trigonal HgZn2Sc4Se9 (P3m1, No. 156) was studied in ML-r2SCAN+rVV10, where its Young's modulus equals 62 GPa.
Within ML-r2SCAN+U, orthorhombic La2AlVO6 (Imm2, No. 44) is found to have an estimated hydrostatic deformation potential of the lowest direct gap (dE/d ln V) of 1.55 eV.
Rb2MnS2 (Ibam) was studied in ML-r2SCAN+rVV10, where its C12 equals 19 GPa.
Within ML-r²SCAN, tetragonal AgTl2 (I4/mcm, No. 140) is found to have a minimum plasma frequency of 5.86 eV.
monoclinic Li3Tl2I5 (C2/m, No. 12) was studied in ML-r2SCAN+rVV10 shifted to the HSE06 gap, where its energy at which direct absorption first reaches 10 per micrometre equals 4.29 eV.
trigonal MnNb4AlO13 (P-3, No. 147) was studied in ML-r2SCAN+U, where its vibrational free energy at 1000 K equals -192 meV per atom.
Within ML-r2SCAN+rVV10, a film of cubic BaSnO3(110) on orthorhombic Ca3GeO(121) is found to have a shortest distance across the interface of 2.16 Å.
Within ML-r²SCAN, rhombohedral Rh3Al (R-3m, No. 166) is found to have an ε_2 at 0.5 eV excluding the intraband (Drude) term of 99.
orthorhombic LaMg6In4 (Pmmm, No. 47) was studied in ML-r²SCAN, where its ε_2 at 1 eV excluding the intraband (Drude) term equals 45.8.
orthorhombic CsMnScSe3 (Cmcm, No. 63) was studied in ML-r2SCAN+rVV10 shifted to the HSE06 gap, where its birefringence at 589 nm equals 0.35.
orthorhombic Ti4Rh5Ga (Pmmm, No. 47) was studied in ML-r²SCAN, where its reflectivity for light of wavelength 550 nm equals 47.3 %.
Within ML-r²SCAN, pyrochlore Nd2Sn2O7 (remark: 4f levels left out) is found to have an estimated hydrostatic deformation potential of the lowest direct gap (dE/d ln V) of -8.39 eV.